Machine-learning estimates, not calculations

1. tetragonal CuAl2 (110)/tetragonal LaOF (101) interface: estimated r²SCAN+rVV10 (remark: this method failed a lab check: work of separation) separation work 1.2 J m⁻²
2. rhombohedral MoS2 (0001)/orthorhombic As2O5 (100) interface: estimated r²SCAN+rVV10 separation work 0.4 J m⁻²
3. I4/mcm Cr5B3(001) on P-4m2 Ga2AsP(001) [zincblende (100)]: estimated r²SCAN+rVV10 (remark: this method failed a lab check: work of separation) separation work 4.1 J m⁻²
4. hexagonal Ru (10-10)/hexagonal HfB2 (0001) interface: estimated r²SCAN+rVV10 separation work 6.3 J m⁻²
5. hexagonal CoSn (0001)/tetragonal Nb5Te4 (110) interface: estimated r²SCAN+rVV10 separation work 1.7 J m⁻²
6. cubic LiI (110)/tetragonal AuI (001) interface: estimated r²SCAN+rVV10 separation work 0.2 J m⁻²
7. cubic Na (111)/6H SiC (10-10) interface: estimated r²SCAN+rVV10 (remark: this method failed a lab check: work of separation) separation work 1.9 J m⁻²
8. TiSi2 (010) (Fddd)/TaN (10-10) (P-6m2) interface: estimated r²SCAN+rVV10 separation work 2.1 J m⁻²
9. tetragonal CoSn2 (101)/tetragonal CsN3 (100) interface: estimated r²SCAN+rVV10 (remark: this method failed a lab check: work of separation) separation work 0.3 J m⁻²
10. cubic SmRh (111)/trigonal SiO2 (01-11) interface: estimated r²SCAN+rVV10 (remark: this method failed a lab check: work of separation) separation work 2.5 J m⁻²
11. orthorhombic NiSi (111)/trigonal Ta2C (01-11) interface: estimated r²SCAN+rVV10 separation work 4.4 J m⁻²
12. Bi (0001) in contact with Nb-terminated Nb2AlC (0001): estimated r²SCAN+rVV10 (remark: this method has passed no lab check, and failed one on pairs that react) ideal work of separation (W_sep) 2.1 J m⁻²
13. cubic BaZrO3 (100)/trigonal SrMg2Sb2 (0001) interface: estimated r²SCAN+rVV10 separation work 1.3 J m⁻²
14. orthorhombic Y3Ge5 (001)/cubic NiSi2 (110) interface: estimated r²SCAN+rVV10 separation work 1.6 J m⁻²
15. tetragonal Sn (100)/cubic Mo (100) interface: estimated r²SCAN+rVV10 separation work 3.8 J m⁻²
16. cubic MgCu2 (100)/cubic TaN (100) interface: estimated r²SCAN+rVV10 separation work 1.8 J m⁻²
17. hexagonal YSi2 (10-10)/cubic ZrRh3 (110) interface: estimated r²SCAN+rVV10 separation work 4.5 J m⁻²
18. TiSi2 (111) (Fddd)/tetragonal NbP (001) interface: estimated r²SCAN+rVV10 separation work 3.7 J m⁻²
19. hexagonal Ru (10-10)/tetragonal ZnSnAs2 (110) interface: estimated r²SCAN+rVV10 (remark: this method failed a lab check: work of separation) separation work 2.8 J m⁻²
20. cubic YPd3 (111)/cubic CoSi2 (111) interface: estimated r²SCAN+rVV10 separation work 3.1 J m⁻²
21. tetragonal In (110)/rhombohedral Y6WO12 (10-11) interface: estimated r²SCAN+rVV10 (remark: this method failed a lab check: work of separation) separation work 0.9 J m⁻²
22. P6/mmm YGa2(11-20) on Fm-3m PbS(110): estimated r²SCAN+rVV10 (remark: this method failed a lab check: work of separation) separation work 1.2 J m⁻²
23. orthorhombic Ag2GeO3 (011)/cubic ScPtSb (110) interface: estimated r²SCAN+rVV10 separation work 2.2 J m⁻²
24. R-3m KHoS2(0001) on Pnma BaH2(001): estimated r²SCAN+rVV10 separation work 0.7 J m⁻²
25. hexagonal Hf3Al3C5 (0001)/trigonal PdTe2 (0001) interface: estimated r²SCAN+rVV10 separation work 1.9 J m⁻²
26. cubic Ti3AlC (111)/cubic VH2 (111) interface: estimated r²SCAN+rVV10 separation work 3.9 J m⁻²
27. CuPd(110) on CaMoO4(001) (scheelite structure): estimated r²SCAN+rVV10 (remark: this method failed a lab check: a work of adhesion's change between two substrates) ideal work of separation (W_sep) 0.7 J m⁻²
28. cubic TaIr3 (100)/monoclinic LaTaO4 (100) interface: estimated r²SCAN+rVV10 (remark: this method failed a lab check: work of separation) separation work 2 J m⁻²
29. cubic Fe (110)/tetragonal YPO4 (110) interface: estimated r²SCAN+rVV10 (remark: this method failed a lab check: work of separation) separation work 1.1 J m⁻²
30. tetragonal Mo2N (001)/tetragonal Sr2ZnN2 (001) interface: estimated r²SCAN+rVV10 (remark: this method failed a lab check: work of separation) separation work 1.4 J m⁻²
31. rhombohedral B13C2 (0001)/tetragonal TiAlN2 (001) [rock salt (100)] interface: estimated r²SCAN+rVV10 separation work 2.7 J m⁻²
32. P63/mmc CuS(0001) on P-6m2 TaN(11-20): estimated r²SCAN+rVV10 separation work 2.6 J m⁻²